Values estimated by a neural network for known or invented materials (not calculations):

We ran ML-r2SCAN on Na₆WN₄ in P4₂/nmc and found that its CBM effective mass is 0.57 m_0.

When Mg₄CdS₅ in I4/m is calculated with ML-r2SCAN, the CBM effective mass is 0.35 m_0.

We ran ML-r2SCAN+U on CuCo₂(AsO₄)₂ in P-1 and found that its CBM effective mass is 9.0 m_0.

When Tl₂Te₃O₇ in P-1 is calculated with ML-r2SCAN, the CBM effective mass is 1.17 m_0.